Estimates, from a fitted model

Columns: ML-estimated atomic volume Ω [Å³]; ML-estimated heat of formation [eV/atom]; ML-estimated Debye temperature Θ_D [kelvins]
Ba4FeSbO8 | 15.89 -2.60 350
LuMg0.9In0.1 | 25.8 -0.17 230
tetragonal SrNb$_{4}$O$_{6}$ (P4/mmm) | 12.84 -2.61 500
tetragonal Ba$_{2}$CuBr$_{2}$O$_{2}$ (I4/mmm) | 22.2 -2.27 220
Pr$_{3}$V$_{0.95}$Sc$_{0.05}$N$_{0.985}$O$_{0.06}$ | 23.4 -0.68 230
CuHgTeBr | 28.0 -0.36 130
K2Ni3Li2S3O12F4 | 12.14 -2.02 440
Ge$_{13}$H$_{10}$NB$_{2}$S$_{2}$ | 16.62 -0.04 240
Na$_{3}$WH$_{5}$ | 12.57 -0.17 330
Ba$_{3}$Al$_{2}$Cl$_{12}$ | 28.4 -2.51 200
Ba$_{6}$Fe$_{25}$Se$_{27}$ | 21.2 -0.76 220
Ag2H12C3N6Cl2O3 | 10.85 -0.46 240
Na3AlS3O12 | 12.17 -2.08 440
Pd$_{3}$Ca | 17.01 -0.54 260
Sr$_{10}$Mn$_{6}$Sb$_{13}$ | 30.9 -0.82 200
CeCr$_{2}$ | 18.06 0.06 230
Na$_{2}$ZnBi$_{2}$S$_{5}$ | 23.6 -0.77 220
CTe | 22.6 0.67 210
Na$_{2}$B$_{5}$H$_{5}$S$_{12}$ | 18.34 -0.56 260
Gd2Ru7B3 | 13.94 -0.38 360
Na4Sr3P4S15 | 23.9 -1.21 260
CsSrSbS3 | 31.2 -1.35 180
H$_{8}$Pt$_{0.95}$Sn$_{0.05}$C$_{4}$S$_{2}$I$_{2}$ | 14.98 -0.08 170
monoclinic CoNi$_{3}$Ge$_{4}$ (Pm) | 13.38 -0.29 380